Surrogate-model predictions

| crystal | theory | remark | result |
|---|---|---|---|
| Tl(0001)/TiO2-terminated SrTiO3(001) | surrogate r2SCAN+rVV10 | this method failed a lab check: a work of adhesion's change between two substrates | separation work 0.65 J/m² |
| P6_3/mmc Hf(0001) on I-42d CuGaS2(101) | surrogate r2SCAN+rVV10 | this method failed a lab check: work of separation | ideal work of separation (W_sep) 2.66 J/m² |
| P63/mmc Co(0001) on Fm-3m Yb(111) | surrogate r2SCAN+rVV10 | - | ideal work of separation (W_sep) 2.81 J/m² |
| Ce(001)/O-terminated PtCoO2(0001) | surrogate r2SCAN+rVV10 | this method has passed no lab check, and failed one on pairs that react | separation work 5.24 J/m² |
| Fd-3m CoAl2O4(111) on C2/m NiPS3(001) | surrogate r2SCAN+rVV10 | - | ideal work of separation (W_sep) 0.65 J/m² |
| Cmcm Zr3AlN(010) on Pm-3m BaMoO3(110) | surrogate r2SCAN+rVV10 | - | ideal work of separation (W_sep) 2.8 J/m² |
| Im-3m Mo(111) on R-3m RbLuS2(10-14) | surrogate r2SCAN+rVV10 | this method failed a lab check: work of separation | ideal work of separation (W_sep) 1.39 J/m² |
| I4/mcm CoSn2(100) on P6_3mc GaN(0001)B | surrogate r2SCAN+rVV10 | this method failed a lab check: work of separation | ideal work of separation (W_sep) 2.68 J/m² |
| Fd-3m Bi2Ir2O7(111) on Pm-3m NiAl(111) | surrogate r2SCAN+rVV10 | - | ideal work of separation (W_sep) 3.12 J/m² |
| R-3m PtCoO2(0001) on P6/mmm SrPd5(0001) | surrogate r2SCAN+rVV10 | - | ideal work of separation (W_sep) 4.54 J/m² |
| P-6m2 ZrTe(10-10) on I4/mcm CuAl2(101) | surrogate r2SCAN+rVV10 | - | ideal work of separation (W_sep) 0.82 J/m² |
| RuAl(110)/Sr-terminated SrZrO3(010) | surrogate r2SCAN+rVV10 | this method failed a lab check: a work of adhesion's change between two substrates | separation work 0.99 J/m² |
| RuAl(110)/Ti2N(111) | surrogate r2SCAN+rVV10 | this method has passed no lab check, and failed one on pairs that react | separation work 3.66 J/m² |
| Cmcm YGe3(010) on R-3m RbHoS2(11-20) | surrogate r2SCAN+rVV10 | this method failed a lab check: work of separation | ideal work of separation (W_sep) 1.15 J/m² |
| Fm-3m HoAs(100) on P-3m1 ZrTe2(0001) | surrogate r2SCAN+rVV10 | - | ideal work of separation (W_sep) 0.51 J/m² |
| Fm-3m Th(111) on F-43m InSb(111)A | surrogate r2SCAN+rVV10 | this method failed a lab check: work of separation | ideal work of separation (W_sep) 1.78 J/m² |